Estimates from a network trained on simulations for materials that may not exist

ML-r²SCAN run on hexagonal HfNi9Ti2 (P63/mmc) finished: plasma frequency = 1.99 eV
ML-r²SCAN+rVV10 run on orthorhombic Cu3Pt2Sn (C2221) finished: plasma frequency = 5.03 eV
ML-r²SCAN run on trigonal LuOsPd (P3) finished: plasma frequency = 2.36 eV
ML-r²SCAN run on orthorhombic In3Mn2Sr (Cmcm) finished: plasma frequency = 2.20 eV
ML-r²SCAN run on tetragonal Ba2N3Ru3Sr (P42/mmc) finished: plasma frequency = 4.36 eV
ML-r²SCAN run on LaAg4In2 (P-3m1) finished: plasma frequency = 4.83 eV
ML-r²SCAN run on monoclinic La3Ru2Si4 (C2/m) finished: plasma frequency = 2.61 eV
ML-r²SCAN+rVV10 run on tetragonal Ag3Ba2Bi8Mg5Zn2 (P4/nmm) finished: plasma frequency = 3.83 eV
ML-r²SCAN run on Ba2MgNi2 (P4/mbm) finished: plasma frequency = 2.45 eV
ML-r²SCAN run on Ca10Pu2TaCo8N14 (P3m1) finished: plasma frequency = 0.96 eV
ML-r²SCAN run on SrCa2AgAu2In3 (Amm2) finished: plasma frequency = 4.29 eV
ML-r²SCAN run on rhombohedral Au12Co15Mg3V2Y2 (R-3m) finished: plasma frequency = 2.98 eV
ML-r²SCAN+U+rVV10 run on rhombohedral CrF2Mn (R-3m) finished: plasma frequency = 2.98 eV
ML-r²SCAN run on Hf3Fe2Ga (P4/mmm) finished: plasma frequency = 3.29 eV
ML-r²SCAN run on orthorhombic Al4CrZr (Pmma) finished: plasma frequency = 2.35 eV
ML-r²SCAN run on Mn3Mo2 (R-3c) finished: plasma frequency = 2.14 eV
ML-r²SCAN run on tetragonal Mg8Ni4Y (I4/mmm) finished: plasma frequency = 4.07 eV
ML-r²SCAN run on tetragonal BaIn3PtSr9Zn (I4mm) finished: plasma frequency = 1.88 eV
ML-r²SCAN run on orthorhombic Au2CuGa (Amm2) finished: plasma frequency = 7.49 eV
ML-r²SCAN run on MgHfIrPt (I-4m2) finished: plasma frequency = 5.40 eV
ML-r²SCAN run on orthorhombic Ga9Ni2Y3 (Immm) finished: plasma frequency = 3.44 eV
ML-r²SCAN run on monoclinic Ag5Ga2Pd5 (C2/m) finished: plasma frequency = 5.83 eV
ML-r²SCAN run on cubic AuCaCoMg (F-43m) finished: plasma frequency = 3.60 eV
ML-r²SCAN+rVV10, from the Fermi surface run on trigonal As2SY3 (P-3m1) finished: mean plasma frequency = 4.16 eV